Output of a DFT surrogate for materials that may not exist:

Calculations on the sodium calcium protactinium sulfide Na₂CaPaS₄ (P2/m) with ML-DFT (r2SCAN) yield a vibrational free energy (600 K) of -146 meV/atom.

Calculations on CuRuP₂O₈ (Cmcm) with ML-DFT (r2SCAN) yield a vibrational free energy (600 K) of -3 meV/atom.

Calculations on ZnU2S5 (C2/m) with ML-DFT (r2SCAN) yield a vibrational free energy (600 K) of -154 meV/atom.

With ML-r2SCAN+rVV10, we obtain for the magnesium iron sulfide Mg₄FeS₅ (I4̄) a vibrational free energy (600 K) of -105 meV/atom.

With ML-DFT (r2SCAN), we obtain for intermetallic Sr₃Cu₂ (R3̄) a vibrational free energy (600 K) of -250 meV/atom.

Calculations on the scandium platinum silicide Sc₅Pt₄Si₆ (Immm) with ML-DFT (r2SCAN) yield a vibrational free energy (600 K) of -115 meV/atom.

With ML-r2SCAN+U, we obtain for the gallium chromium oxide GaCrO₃ (R3̄) a vibrational free energy (600 K) of -13 meV/atom.

With ML-DFT (r2SCAN), we obtain for the samarium ruthenium silicide SmRuSi (P4/nmm) a vibrational free energy (600 K) of -143 meV/atom.

With ML-DFT (r2SCAN), we obtain for TlBO2 (R-3c) a vibrational free energy (600 K) of -58 meV/atom.

Calculations on Ca₆LiGe₄P₁₁ (P2/m) with ML-r2SCAN+rVV10 yield a vibrational free energy (600 K) of -115 meV/atom.

Calculations on BaS₃ (barium trisulfide) (Aea2) with ML-r2SCAN+rVV10 yield a vibrational free energy (600 K) of -170 meV/atom.

With ML-DFT (r2SCAN), we obtain for SrSnO₆H₆ (P2₁/c) a vibrational free energy (600 K) of 84 meV/atom.